Machine-learning estimates, not calculations

bixbyite Y₂O₃, diffusion of the Se_O-V_O complex, q=+2 by ML-predicted r2SCAN → migration barrier 2.18 eV
bulk 2H-MoS₂, interstitial oxygen diffusion, q=0 by ML-HSE06 → migration barrier 1.51 eV
zinc-blende ZnTe, interstitial manganese diffusion, q=+2 by ML-r2SCAN → migration barrier 0.63 eV
ZnSe (F-43m), Pd migration by the interstitial mechanism, zinc-blende, charge +2 by estimated r2SCAN → migration barrier 0.63 eV
zinc-blende AlAs, interstitial germanium diffusion, q=+4 by ML-predicted HSE06 → migration barrier 2.05 eV
TiN (Fm-3m), Co migration by the vacancy mechanism, rock-salt, on N's site, paired with a vacancy of N by estimated r2SCAN → migration barrier 3.62 eV
Si (Fd-3m), Se migration by the interstitial mechanism, diamond-cubic, charge +2 by estimated r2SCAN → migration barrier 1.67 eV
TaC (Fm-3m), Re migration by the vacancy mechanism, rock-salt, on C's site, paired with a vacancy of C by surrogate r2SCAN → migration barrier 4.35 eV
GeO2 (P3121), Fe migration by the interstitial mechanism, α-quartz, charge 0 by ML-r2SCAN → migration barrier 0.38 eV
HfO2 (Pca21), N migration by the interstitial mechanism, polar orthorhombic, charge +1 by estimated r2SCAN → migration barrier 1.29 eV
wurtzite BeO, interstitial sulfur diffusion, q=+2 by ML-HSE06 → migration barrier 1.92 eV
zinc-blende InP, diffusion of the C_P-V_P complex, q=+2 by estimated HSE06 → migration barrier 2.26 eV
SiC (F-43m), As migration by the interstitial mechanism, 3C, charge -1 by ML-predicted r2SCAN → migration barrier 1.83 eV
zinc-blende CdTe, diffusion of the Re_Cd-V_Cd complex, q=+1 by surrogate r2SCAN → migration barrier 1.78 eV
diamond-cubic C, interstitial silver diffusion, q=+1 by surrogate HSE06 → migration barrier 2.33 eV
rutile TiO₂, interstitial yttrium diffusion, q=+3 by ML-HSE06 → migration barrier 1.41 eV
wurtzite ZnO, diffusion of the C_O-V_O complex, q=-2 by estimated HSE06 → migration barrier 2.9 eV
wurtzite AlN, interstitial palladium diffusion, q=+2 by ML-predicted r2SCAN → migration barrier 1.45 eV
zinc-blende GaAs, diffusion of the O_As-V_As complex, q=+2 by estimated r2SCAN → migration barrier 2.46 eV
ordered crystalline InGaZnO₄, interstitial tantalum diffusion, q=+2 by surrogate r2SCAN → migration barrier 1.08 eV
BAs (F-43m), Be migration by the interstitial mechanism, zinc-blende, charge 0 by estimated r2SCAN → migration barrier 0.98 eV
Sc2O3 (Ia-3), Sb migration by the interstitial mechanism, bixbyite, charge +5 by estimated r2SCAN → migration barrier 2.43 eV
tetragonal ZrO₂, diffusion of the Ni_Zr-V_Zr complex, q=-2 by surrogate r2SCAN → migration barrier 3.21 eV
In2O3 (Ia-3), H migration by the interstitial mechanism, bixbyite, charge -1 by surrogate r2SCAN → migration barrier 1.43 eV